- Zn5AsSn (C2/m, no. 12): ML-r²SCAN elastic shear modulus 21 GPa
- Be2Si4C5 (R3m, no. 160): ML-r²SCAN elastic shear modulus 195 GPa
- CaRh3As2 (C2/m): ML-r²SCAN elastic shear modulus 64 GPa
- gallium(III) bromide (GaBr3) (P2_1/c, no. 14): ML-r2SCAN+rVV10 elastic shear modulus 6 GPa
- CoIn2 (P-1): ML-r²SCAN elastic shear modulus 32 GPa
- Nd3Ti3O8Se2 (P2_1/m, no. 11): ML-r2SCAN+U elastic shear modulus 56 GPa
- beryllium aluminum silicate (Be3Al2Si6O18) (Cccm, no. 66): ML-r²SCAN elastic shear modulus 67 GPa
- Zn16TiW7O32 (C2, no. 5): ML-r2SCAN+U elastic shear modulus 37 GPa
- Te2MgAu2 (C2/m, no. 12): ML-r²SCAN elastic shear modulus 13 GPa
- YMn6Pd6 (P6/mmm, no. 191): ML-r²SCAN elastic shear modulus 59 GPa
- Sr3MgMn11As3O20 (C2, no. 5): ML-r2SCAN+U elastic shear modulus 34 GPa
- Ba7Ag3 (F-43m, no. 216): ML-r²SCAN elastic shear modulus 6 GPa
- Zr24Zn8Pt4N3 (P4/mmm): ML-r²SCAN elastic shear modulus 61 GPa
- Ag3AuCd (P2_1/m, no. 11): ML-r²SCAN elastic shear modulus 26 GPa
- K6Li4W5O20 (I-4m2, no. 119): ML-r2SCAN+rVV10 elastic shear modulus 15 GPa
- Al2Ga2AsP3 (C2, no. 5): ML-r²SCAN elastic shear modulus 52 GPa
- LaIr3Ga2 (P6/mmm, no. 191): ML-r²SCAN elastic shear modulus 92 GPa
- Sr2AlGa3Te6O22 (R-3m, no. 166): ML-r²SCAN elastic shear modulus 50 GPa
- Ti33Pt2Si13 (I422, no. 97): ML-r²SCAN elastic shear modulus 88 GPa
- Pb3Sb4O9 (P2/c, no. 13): ML-r2SCAN+rVV10 elastic shear modulus 15 GPa
- Sc5AgGa2 (I4/mcm): ML-r²SCAN elastic shear modulus 35 GPa
- Ag2MgGeTe4 (I-4, no. 82): ML-r²SCAN elastic shear modulus 14 GPa
- ZrTiFe4Ge2 (P4/mmm, no. 123): ML-r²SCAN elastic shear modulus 98 GPa
- MgIn3GeP5 (C222_1, no. 20): ML-r2SCAN+rVV10 elastic shear modulus 34 GPa